| formula | space group | case | theory | remark | result |
|---|---|---|---|---|---|
| ZnAgBa3 | No. 11 | - | ML-r²SCAN+rVV10 | - | plasma energy 1.9 eV |
| Cd7C3N6F8 | No. 1 | - | ML-r2SCAN | - | ion-clamped dielectric constant (r²SCAN) 3.3 |
| Ag2TiO3 | C2/c | (010) surface | ML-r2SCAN | - | valence band maximum below the vacuum level 5.6 eV |
| Fm-3m K2Pt(110) on Fm-3m HfO2(111) | - | - | ML-r²SCAN+rVV10 with HSE06 band edges | - | valence-band edge of K2Pt above that of HfO2 2.3 eV |
| Ti2SiAs3 (1 1 2) surface | No. 115 | - | ML-r2SCAN | - | WF 4.6 eV |
| amorphous Al0.5Sn0.5O1.5N0.17/1L-WSe2 heterojunction | - | - | ML-r²SCAN with hybrid band edges | a learned potential made the glass; this method failed a lab check | ΔE_c (barrier for electrons) -0.8 eV |
| NiPbSi2O6 | No. 15 | - | ML-r²SCAN+U and HSE06 | - | static ε_r 12 |
| Ba6Te31Pd2Pt17Au (2 0 1) surface | No. 8 | - | ML-r2SCAN | - | WF 4.5 eV |
| NiGeTeO6 | No. 35 | - | ML-r2SCAN | - | bulk modulus K 201 GPa |
| amorphous SiAlPOxNy (Si:Al:P = 47:28:25, O:N = 89:11) | - | - | ML-r2SCAN | a learned potential made the glass | ε(0) 5.0 |
| amorphous B0.4C0.33Si0.27 (2.112 g/cm3) | - | - | ML-r²SCAN+rVV10 | a learned potential made the glass | E-modulus 169 GPa |
| Au10Pt5PdNi7 | No. 8 | - | ML-r2SCAN | - | plasma energy 4.4 eV |
| Li2RhSb | F-43m | - | ML-r²SCAN+rVV10 | - | plasma energy 6.5 eV |
| RhSc47Ge16 | No. 139 | - | ML-r2SCAN | - | bulk modulus K 79 GPa |
| Y0.5La0.5InO3/LaY0.5Ga0.5O3 interface, strained to PbGeO3 (001) | - | - | an ML model of a dielectric-dependent hybrid + spin-orbit coupling | this method failed a lab check | valence-band edge of La0.5Y0.5InO3 above that of LaGa0.5Y0.5O3 0.3 eV |
| TiPtGe (100) deposited on SrSnO3 (010) | - | - | ML-r²SCAN+rVV10 with HSE06 band edges | - | valence-band edge of TiPtGe above that of SrSnO3 3.0 eV |